# Neural-network predictions for real and hypothetical materials (not first-principles results)

We ran ML-r2SCAN meta-GGA on RbTl2In2 in I4/mmm and found that its wavelength of the reflectance dip is 544 nm. When tetragonal GeMg₂Sb₄Sn in No. 141 is calculated with ML-r2SCAN+rVV10, the wavelength of the reflectance dip is 552 nm. When ScMgMoAu in F-43m is calculated with ML-r2SCAN meta-GGA, the wavelength of the reflectance dip is 506 nm. When orthorhombic Al₂₁Ga₃RhRu₇Sr₈ in No. 63 is calculated with ML-r2SCAN meta-GGA, the wavelength of the reflectance dip is 517 nm.